These calculated values have been blurred a little, so none is exact

Formula	Space group	Case	Functional	Remark	Result
bixbyite In₂O₃	-	N_O-Al_In pair	approximate HSE06 hybrid DFT	the host may rearrange around Al_In–N_O(+5); Al_In–N_O(+5) may not be converged; the host may rearrange around Al_In–N_O(+4)	transition level above valence band (+5/+4) 0.39 eV
diamond cubic Si	Fd-3m	Zn on Si's site next to interstitial Na	approximate HSE06 hybrid DFT	at or just beyond a band edge in HSE06	transition level above valence band (+1/0) -0.31 eV
InGaZnO₄	P2/m, #10	Oᵢ center, atomically ordered alloy	approximate HSE06 hybrid DFT	-	transition level above valence band (0/-2) 2.8 eV
beta-Si3N4	P63/m	N vacancy	approximate HSE06 hybrid DFT	-	transition level above valence band (+1/0) 2.13 eV
4H-SiC	P6₃mc, #186	Ti_Si-O_C pair	approximate HSE06 hybrid DFT	-	transition level above valence band (0/-1) 2.44 eV
alpha-SnO	P4/nmm	Y on Sn's site next to a vacancy of O	approximate HSE06 hybrid DFT	Y_Sn–v_O(+1) has rearranged away from the named sites; Y_Sn–v_O(-1) has rearranged away from the named sites; at or just beyond a band edge in HSE06	transition level above valence band (+1/-1) 1.33 eV
A-type La₂O₃	-	Hᵢ-Va_La pair	approximate HSE06 hybrid DFT	the host may rearrange around v_La–H_i(0)	transition level above valence band (0/-2) 1.38 eV
monoclinic ZrO₂	P2₁/c, #14	Y_Zr-Y_Zr pair	approximate HSE06 hybrid DFT	the host may rearrange around Y_Zr–Y_Zr(+1)	transition level above valence band (+1/0) -0.26 eV
wurtzite BeO	P63mc	vacancy of Be next to a vacancy of Be	approximate HSE06 hybrid DFT	v_Be–v_Be(+1) can rearrange into a lower defect; the host may rearrange around v_Be–v_Be(+1); v_Be–v_Be can rearrange into a lower defect	transition level above valence band (+1/0) 0.69 eV
GaN	-	Hᵢ-O_N pair	approximate HSE06 hybrid DFT	-	transition level above valence band (+2/0) 2.13 eV
quartz (SiO₂)	P3₂21, #154	Sn_Si-C_Si pair	approximate HSE06 hybrid DFT	the host may rearrange around C_Si–Sn_Si(-1)	transition level above valence band (0/-1) 5.81 eV
ZnTe	-	Va_Zn-P_Te pair	approximate HSE06 hybrid DFT	the host may rearrange around P_Te–v_Zn(+1); P_Te–v_Zn can rearrange into a lower defect	transition level above valence band (+1/-1) 0.81 eV
cubic Sc₂O₃	-	Mg_Sc-Mg_Sc pair	approximate HSE06 hybrid DFT	the host may rearrange around Mg_Sc–Mg_Sc(+2); the host may rearrange around Mg_Sc–Mg_Sc(+1)	transition level above valence band (+2/+1) -0.35 eV
InP	-	Hᵢ-O_P pair	approximate HSE06 hybrid DFT	O_P–H_i(0) has rearranged away from the named sites	transition level above valence band (+2/0) 0.48 eV
rhombohedral perovskite LaAlO₃	-	Va_O-Ca_La pair	approximate HSE06 hybrid DFT	-	transition level above valence band (+2/+1) -0.41 eV
ZrSiO4	I41/amd	vacancy of O next to a vacancy of Si	approximate HSE06 hybrid DFT	the host may rearrange around v_O–v_Si(+1); v_O–v_Si can rearrange into a lower defect	transition level above valence band (+1/-2) 2.35 eV